Surrogate-model predictions

cubic yttrium dodecaboride (110) deposited on cubic potassium oxide (110) by ML-predicted r²SCAN+rVV10 (remark: this method failed a lab check: work of separation) -> work of separation 2.33 J/m²
rhombohedral Pt3Te4 (0001) deposited on cubic NdMg2 (111) by ML-predicted r²SCAN+rVV10 -> work of separation 1.92 J/m²
Mg(0001) on TaN-ended TaN(11−21) (ε-TaN structure) by ML-predicted r²SCAN+rVV10 (remark: this method has passed no lab check, and failed one on pairs that react) -> work of separation 2.35 J/m²
P63/mmc Ta2GaC(0001) on P-6m2 InSe(0001) by ML-predicted r²SCAN+rVV10 (remark: this method failed a lab check: work of separation) -> work of separation 1.88 J/m²